1. monoclinic Be2MgSe3 (Cc): ML-r2SCAN+rVV10 valence-band density-of-states effective mass 1.50 m_e
2. BaGa2Te4 (Cccm): ML-r2SCAN+rVV10 valence-band density-of-states effective mass 1.41 m_e
3. cubic MoF6 (molybdenum hexafluoride) (Im-3m): ML-r2SCAN+rVV10 valence-band density-of-states effective mass 28.0 m_e
4. cubic Ba7Ge7Br10F4 (Fm-3m): ML-r2SCAN+rVV10 valence-band density-of-states effective mass 2.25 m_e